Neural-network predictions for real and hypothetical materials (not calculations).

Zn3(BO3)(PO4) (P-6) | ML-r²SCAN | glass limit of κ_lat 1.37 W/(m·K)
Ba₂Ge₃O₈ (C2/m) | ML-r²SCAN | glass limit of κ_lat 1.06 W/(m·K)
Sr₂Rh₄AuSb₃ (P4̄m2) | ML-r²SCAN (remark: probably metallic, and in good metals electrons carry most of the heat) | glass limit of κ_lat 0.545 W/(m·K)
Ni12ZnSn3 (P4/mmm) | ML-r²SCAN (remark: probably metallic, and in good metals electrons carry most of the heat) | glass limit of κ_lat 1.21 W/(m·K)
Mg₂Ir₃Zn₃ (Amm2) | ML-r²SCAN (remark: probably metallic, and in good metals electrons carry most of the heat) | glass limit of κ_lat 0.85 W/(m·K)
Ca₂Ba (Cmcm) | ML-r²SCAN (remark: probably metallic, and in good metals electrons carry most of the heat) | glass limit of κ_lat 0.268 W/(m·K)
C₁₀H₁₀K₂O₈S₂ (P2₁/c) | ML-r2SCAN+rVV10 | glass limit of κ_lat 0.89 W/(m·K)
MnTaMoO₆ (P4₂nm) | ML-r2SCAN+U | glass limit of κ_lat 1.49 W/(m·K)
WMnFeSe (C2) | ML-r²SCAN (remark: probably metallic, and in good metals electrons carry most of the heat) | glass limit of κ_lat 0.669 W/(m·K)
KAuS (C2/m) | ML-r2SCAN+rVV10 | glass limit of κ_lat 0.309 W/(m·K)
ordered LaPdCuGa₀.₅Al₀.₅ (P4̄m2) | ML-r²SCAN (remark: probably metallic, and in good metals electrons carry most of the heat) | glass limit of κ_lat 0.530 W/(m·K)
Ti₃Zr₂NbN₆ (C2/m) | ML-r²SCAN (remark: probably metallic, and in good metals electrons carry most of the heat) | glass limit of κ_lat 2.19 W/(m·K)
Rb2Ba2(CO3)3 (P-1) | ML-r²SCAN | glass limit of κ_lat 0.695 W/(m·K)
Rh₅Fe₄Sr (P4/mmm) | ML-r²SCAN (remark: probably metallic, and in good metals electrons carry most of the heat) | glass limit of κ_lat 0.96 W/(m·K)
La₈Dy₃GeSe₄ (R3̄m) | ML-r2SCAN+rVV10 (remark: probably metallic, and in good metals electrons carry most of the heat) | glass limit of κ_lat 0.442 W/(m·K)
MgMn4Zn8Ga5Pt10 (R-3m) | ML-r²SCAN (remark: probably metallic, and in good metals electrons carry most of the heat) | glass limit of κ_lat 0.730 W/(m·K)
CaIn₆GaGe₂Rh₂ (P4/mmm) | ML-r²SCAN (remark: probably metallic, and in good metals electrons carry most of the heat) | glass limit of κ_lat 0.564 W/(m·K)
Ti₄CdAlO₂ (P6̄m2) | ML-r²SCAN (remark: probably metallic, and in good metals electrons carry most of the heat) | glass limit of κ_lat 1.46 W/(m·K)
Ca₃Zr₂TiO₉ (P3̄m1) | ML-r²SCAN | glass limit of κ_lat 1.80 W/(m·K)
Ga₃B (P6₃22) | ML-r²SCAN (remark: probably metallic, and in good metals electrons carry most of the heat) | glass limit of κ_lat 0.90 W/(m·K)
La₃Sb₂P (P4bm) | ML-r2SCAN+rVV10 (remark: probably metallic, and in good metals electrons carry most of the heat) | glass limit of κ_lat 0.494 W/(m·K)
Sc₂MnCo₅B₂ (P4/mbm) | ML-r²SCAN (remark: probably metallic, and in good metals electrons carry most of the heat) | glass limit of κ_lat 1.65 W/(m·K)
Ru₃Mo (P4/mmm) | ML-r²SCAN (remark: probably metallic, and in good metals electrons carry most of the heat) | glass limit of κ_lat 1.40 W/(m·K)
CsMgAs₂Pt₆ (Cmmm) | ML-r²SCAN (remark: probably metallic, and in good metals electrons carry most of the heat) | glass limit of κ_lat 0.489 W/(m·K)